Estimated by a model fitted to DFT

Compound	Symmetry	System	Method	Remark	Result
beta-Si3N4	P63/m	Sc on Si's site next to Zr on Si's site	ML-predicted HSE06	-	association energy for neutral pair from neutral constituents (> 0 is attractive) 0.15 eV
cubic CaF2	-	Al–vacancy complex (Al_Ca–V_Ca)	ML-predicted HSE06	-	association energy for (Al_Ca–V_Ca)•• from Al_Ca• + V_Ca• (> 0 is attractive) 0.22 eV
periclase (MgO)	-	C–Na complex (C_O–Na_Mg)	ML-predicted HSE06	shallow levels aren't counted	(2+/+) thermodynamic transition level above the valence band edge 2.12 eV
BN	F-43m	Hf on B's site next to interstitial H	ML-estimated HSE06	-	association energy for Fermi energy at the valence band edge (> 0 is attractive) 0.15 eV
wurtzite AlN	P63mc	Y on Al's site next to interstitial Mn	ML-predicted HSE06	-	association energy for (Y_Al–Mn_i)•••• from Y_Al× + Mn_i•••• (> 0 is attractive) 0.2 eV
θ-Al2O3	-	Mo–Re complex (Mo_Al–Re_Al)	estimated HSE06	-	association energy for neutral pair from neutral constituents (> 0 is attractive) 0.61 eV
monoclinic Ga2O3	-	Si–N complex (Si_Ga–N_i)	ML-predicted HSE06	shallow levels aren't counted	(+/0) thermodynamic transition level below the conduction band edge 1.91 eV
hexagonal La2O3	P-3m1	C on La's site next to Hf on La's site	ML-predicted HSE06	-	association energy for (C_La–Hf_La)′′′′′′ from C_La′′′′′ + Hf_La′ (> 0 is attractive) 0.74 eV
CuAu-I ordered InGaAs2	-	Ge–Y complex (Ge_Ga–Y_In), chemically ordered alloy	ML-predicted HSE06	-	association energy for neutral pair from neutral constituents (> 0 is attractive) -0.01 eV
GaN	P63mc	Ni migration by the interstitial mechanism, wurtzite, charge +1	surrogate r2SCAN	-	migration barrier 0.83 eV
ferroelectric orthorhombic HfO2	-	Mg–Nb complex (Mg_Hf–Nb_Hf)	surrogate HSE06	shallow levels aren't counted	(3-/4-) thermodynamic transition level above the valence band edge 5.88 eV
BAs	F-43m	Pt migration by the interstitial mechanism, zinc-blende, charge +2	ML-predicted HSE06	-	migration barrier 1.75 eV
cubic InP	F-43m, cubic	As–Sr complex (As_In–Sr_In)	surrogate HSE06	-	association energy for (As_In–Sr_In)× from As_In• + Sr_In′ (> 0 is attractive) 0.62 eV
diamond-cubic Si	-	diffusion of Si-site Co via Si vacancies, q = -1	estimated r2SCAN	-	migration barrier 1.39 eV
wurtzite ZnO	P6_3mc, hexagonal	Cu–Ni complex (Cu_Zn–Ni_i)	ML-HSE06	-	association energy for Fermi energy at the conduction band edge (> 0 is attractive) 0.97 eV
rhombohedral LaAlO3	-	F–Fe complex (F_O–Fe_Al)	ML-estimated HSE06	-	association energy for (F_O–Fe_Al)••• from F_O• + Fe_Al•• (> 0 is attractive) -0.29 eV
zircon-type HfSiO4	-	Ga–Ti complex (Ga_Hf–Ti_Si)	estimated HSE06	-	association energy for (Ga_Hf–Ti_Si)× from Ga_Hf× + Ti_Si× (> 0 is attractive) 0.51 eV
alpha-quartz SiO2	P3_221, trigonal	Ga–Re complex (Ga_Si–Re_Si)	estimated HSE06	shallow levels aren't counted	(-/2-) thermodynamic transition level above the valence band edge 7.21 eV
4H-SiC	-	Na–O complex (Na_i–O_i)	ML-HSE06	shallow levels aren't counted	(+/-) thermodynamic transition level above the valence band edge 2.14 eV
HfZrO4	Pc	C on O's site next to I on O's site, an ordered alloy	ML-HSE06	shallow levels aren't counted	(8+/7+) thermodynamic transition level above the valence band edge 0.1 eV
cubic Y2O3	-	N–Be complex (N_O–Be_i)	ML-estimated HSE06	-	association energy for neutral pair from neutral constituents (> 0 is attractive) 2.42 eV
ordered crystalline InGaZnO4	-	Se interstitial migration, q = 0	ML-r2SCAN	-	migration barrier 0.58 eV
zircon-type ZrSiO4	-	diffusion of O-site As via O vacancies, q = +1	surrogate HSE06	-	migration barrier 2.73 eV
monoclinic ZrO2	P21/c	Ba on Zr's site next to Fe on Zr's site	surrogate HSE06	-	association energy for (Ba_Zr–Fe_Zr)′′′ from Ba_Zr′′ + Fe_Zr′ (> 0 is attractive) 0.06 eV
BeO	P63mc	C migration by the interstitial mechanism, wurtzite, charge 0	estimated r2SCAN	-	migration barrier 1.7 eV
rutile TiO2	P4_2/mnm, tetragonal	Mg–C complex (Mg_Ti–C_i)	ML-estimated HSE06	shallow levels aren't counted	(3+/2+) thermodynamic transition level above the valence band edge 0.11 eV
α-quartz GeO2	-	As–Cu complex (As_Ge–Cu_Ge)	ML-estimated HSE06	-	association energy for (As_Ge–Cu_Ge)′′ from As_Ge• + Cu_Ge′′′ (> 0 is attractive) 2.29 eV
zinc-blende ZnSe	-	Li–Na complex (Li_Zn–Na_Zn)	surrogate HSE06	shallow levels aren't counted	(-/2-) thermodynamic transition level above the valence band edge 0.34 eV
cubic GaAs	-	In–Ni complex (In_Ga–Ni_i)	surrogate HSE06	-	association energy for (In_Ga–Ni_i)• from In_Ga× + Ni_i• (> 0 is attractive) 0.05 eV
alpha-SnO	P4/nmm, tetragonal	Ta–Li complex (Ta_Sn–Li_i)	estimated HSE06	-	association energy for (Ta_Sn–Li_i)•• from Ta_Sn• + Li_i• (> 0 is attractive) -0.18 eV
bixbyite In2O3	Ia-3, cubic	N–P complex (N_O–P_O)	surrogate HSE06	shallow levels aren't counted	(5+/4+) thermodynamic transition level above the valence band edge 0.13 eV
GaSb	F-43m	Pd migration by the interstitial mechanism, zinc-blende, charge +2	surrogate HSE06	-	migration barrier 0.59 eV